Predictions of a model fitted to DFT for possibly hypothetical materials (not simulated directly)

[ML-r²SCAN+rVV10] RbPbInCl6 (P-31c): effective mass (holes) = 18.2 m_0
[ML-r²SCAN+rVV10 with HSE06 band edges] Cs2Te3 (Cmc21), O on Te's site, in the growth that favours it most (remark: further charges may be stable): defect formation energy at mid-gap = 1.12 eV
[ML-r²SCAN+rVV10] Ca6Sb8Sn3Sr (C2/c, no. 15) (remark: without LO-TO splitting): highest phonon wavenumber at q = 0 (without LO–TO splitting) = 216 cm⁻¹
[an ML model of a dielectric-dependent hybrid with spin–orbit coupling] K0.5Ag0.5TaO3/SrSnO3 on SrSnO3(001) (remark: this method failed a lab check): valence band discontinuity ΔEv (positive if higher in K0.5Ag0.5TaO3) = 0.75 eV
[ML-r²SCAN] Tm3ScTi2Ga12Ni3 (R-3m), (10-11) surface: work function Φ = 4.08 eV
[ML-r²SCAN+rVV10 with HSE06 band edges] AsB2Sb (I-42d, no. 122), B vacancy defect, at the defect's most favorable μ limit (remark: further charges may be stable): defect formation energy at mid-gap = 2.13 eV
[ML-r²SCAN] BaZn2 (C2/m), (101) surface: work function Φ = 2.58 eV
[ML-r²SCAN+rVV10] YFe2 (P63/mmc), (10-10) surface: work function Φ = 3.13 eV
[ML-GGA-PBEsol] GaIr2LaO13Sr5 (P-4m2, no. 115): electrical resistivity at 300 K = 108 μΩ-cm
[ML-r²SCAN+rVV10] La2Sr2Te5 (P-3m1, no. 164): compression modulus = 27.5 GPa
[ML-r²SCAN+rVV10 with HSE06 band edges] CuGaSe2(110) [I-42d] with a BaTiO3(110) [P4mm] overlayer: valence band discontinuity ΔEv (positive if higher in BaTiO3) = -2.96 eV
[ML-r²SCAN] HfSe4TlY (Pnma, no. 62), (101) face: E_vac − E_VBM = 5.02 eV
[ML-r²SCAN] LaZnZr (P63/mmc): average linear thermal expansion coefficient at room temperature = 11.0 ppm/°C
[ML-r²SCAN+rVV10 with HSE06 band edges] Os(0001) bonded to SnO2(100) (rutile type): n-SBH = 0.17 eV
[ML-r²SCAN+rVV10] BL GeTe (remark: this method failed a lab check): energy per unit area required to separate the layers = 0.343 J m-2
[ML-r²SCAN+rVV10] C12H24Cl2PmN4O18Sr2 (P-1) (remark: 4f levels left out): predicted VBM–CBM gap = 3.38 eV